Estimated by a model fitted to DFT

* Pm-3m TiTc(110) on Pm-3m BaZrO3(110): ML-predicted r2SCAN+rVV10 (remark: this method failed a lab check: work of separation) ideal work of separation (W<sub>sep</sub>) 2 J m⁻²
* Im-3m Cs(100) on I-4 ZnGa2Te4(100): ML-predicted r2SCAN+rVV10 (remark: this method failed a lab check: work of separation) ideal work of separation (W<sub>sep</sub>) 1.1 J m⁻²
* Mn<sub>5</sub>Ge<sub>3</sub>(10-10) [P6<sub>3</sub>/mcm] deposited on CoGa(110) [Pm-3m]: ML-predicted r2SCAN+rVV10 ideal work of separation (W<sub>sep</sub>) 2.9 J m⁻²
* Ta<sub>2</sub>C(0001) [P-3m1] deposited on Ta<sub>2</sub>O<sub>5</sub>(100) [C2/c]: ML-predicted r2SCAN+rVV10 (remark: this method failed a lab check: work of separation) ideal work of separation (W<sub>sep</sub>) 2.7 J m⁻²